Estimates, from a fitted model

Columns: ML-estimated index of refraction; ML-estimated energy of formation [eV/atom]; ML-estimated Young's modulus [GPa]
CsHSO3.98N0.02: 1.49 -1.72 20.9
Mn$_{2}$SiO$_{3.88}$S$_{0.12}$: 1.80 -2.53 126
Na3TbCl6: 1.61 -2.32 26.6
ReNi$_{2}$O$_{4}$: 2.37 -1.45 169
Mg(NO$_{3}$)$_{2}$: 1.56 -0.97 36.8
HoH$_{6}$S$_{2}$ClO$_{9}$ (P2$_{1}$/c): 1.57 -1.59 37.0
TbNa2BrO4: 1.72 -1.97 70
OP$_{2}$: 2.36 -0.86 35.3
NaBi$_{3}$(FO$_{2}$)$_{2}$: 2.11 -1.74 74
KLa(MoO4)2 (C2/c): 1.94 -2.56 71
H$_{4}$ClAs (Pm$\bar{3}$m): 1.76 -0.23 19.2
Ce$_{0.9}$Lu$_{0.1}$O$_{1.85}$: 2.36 -3.81 213
Y$_{2}$Cr$_{2}$CdH$_{6}$Cl$_{8}$: 1.87 -1.26 38.7
Ba$_{4}$GaSbO$_{8}$: 1.97 -2.70 116
Eu$_{2}$S$_{3}$: 2.77 -2.18 85
Li$_{3}$MnICO$_{7}$: 1.72 -1.72 64
Nd(NO3)(SeO4)·3H2O: 1.60 -1.25 35.1
Al$_{1.33}$Ga$_{0.67}$O$_{3}$: 1.80 -3.07 339
CuAg$_{2}$GeO$_{4}$: 2.21 -0.96 52
InCl3 (R-3c): 1.77 -1.41 21.8
Cs$_{2}$As$_{1.59}$P$_{1.41}$: 2.56 -0.54 20.0
TaRuO$_{4}$: 2.87 -2.19 251
Cd$_{5}$Sn$_{2}$As$_{2}$P$_{4}$: 3.74 -0.17 67
Cs$_{2}$Sc$_{0.02}$Cr$_{0.98}$O$_{4}$: 1.75 -2.13 27.3